Ti8InN7 [Fm-3m] by ML-r2SCAN → G-modulus 140 GPa
KHg2AlS4 [Cm, monoclinic] by ML-HSE06 → estimated Eg 2.12 eV
K3Ir2H9 [R-3c, rhombohedral] by ML-DD-RSH-CAM with spin-orbit coupling → estimated Eg 5.07 eV
Sr2SnO3 [P2_1/c, monoclinic] by ML-r2SCAN and HSE06 → optical dielectric constant 4.09
LiBa4CeCd4P7 [R3m, rhombohedral] by ML-r2SCAN → hole effective mass mh* 0.78 m_e
Al2SbAs [P-4m2, tetragonal], substitutional Hf on the Al site (HfAl) by ML-r2SCAN+rVV10 with HSE06 band edges (remark: further charges may be stable) → charge-state transition level (+/0) referenced to the VBM 0.94 eV
Ti3Sn9N16 [P-6, hexagonal] by ML-r2SCAN → G-modulus 82 GPa
Ta15Si13.1Ti3.8O61.2N6.8 glass by ML-r2SCAN (remark: a learned potential made the glass) → estimated bandgap energy with band tails included 2.81 eV
Y17.2Si14.9Mg6.1O61.8 glass by ML-r2SCAN (remark: a learned potential made the glass) → estimated bandgap energy with band tails included 4.50 eV
two-layer ZrMnTe by ML-r2SCAN+rVV10 (remark: this method failed a lab check) → work of separation 0.425 J/m^2
BS [R-3m, rhombohedral] by ML-r2SCAN and r2SCAN+rVV10 → optical dielectric constant 5.96
PrIr4Ga [P6/mmm] by ML-r2SCAN → bulk modulus B 216 GPa
In0.8125Al0.1875P/In0.3125Al0.6875As0.375Sb0.625 on InAs(001) by ML-HSE06 with spin–orbit coupling (remark: this method failed a lab check) → electron barrier from the first layer into the second layer 0.58 eV
ThRh3(100) (Pm-3m)/trinickel silicide (111) (Pm-3m) stack by ML-r2SCAN+rVV10 (remark: this method failed a lab check) → work of separation 4.48 J/m^2
Cu2YSiTe2Se2 [Pmc2_1, orthorhombic] by ML-r2SCAN → direction-averaged phonon thermal conductivity of the isotopically pure crystal at 300 K from the Boltzmann transport equation with r2SCAN 1.26 W m⁻¹ K⁻¹
AuPb2/silicon(111) interface, with Hf segregation by ML-r2SCAN → interfacial energy σ 0.47 J/m^2
trimolybdenum phosphide/4H-SiC(0001) interface by ML-r2SCAN → interfacial energy σ 1.95 J/m^2
Pt3Sn(111) on top of yttrium phosphate (100) (zircon structure) by ML-r2SCAN+rVV10 with HSE06 band edges → n-type Schottky barrier 4.22 eV
amorphous La51Si42Ti7 oxide by ML-r2SCAN (remark: a learned potential made the glass) → estimated bandgap energy with band tails included 3.91 eV
zinc(0001) on top of yttrium orthosilicate (001) (X2 oxyorthosilicate structure) by ML-r2SCAN+rVV10 with HSE06 band edges → n-type Schottky barrier 3.01 eV
CdGeAsP [I2_12_12_1, orthorhombic], H in an interstitial position (H_i) by ML-r2SCAN with HSE06 band edges (remark: further charges may be stable) → charge-state transition level (+/0) referenced to the VBM 1.02 eV
Os(0001) on Bi2O3(−101) (bismite structure) by ML-r2SCAN+rVV10 (remark: this method failed a lab check) → work of separation 1.33 J/m^2
Si29.1B9.6Al1.2O31.9N28.3 glass by ML-r2SCAN+rVV10 (remark: a learned potential made the glass) → gravimetric density 2.51 g/cm3
amorphous zirconia covered by Nb3Mo by ML-r2SCAN (remark: a learned potential made the glass) → rigid work of separation 3.29 J/m^2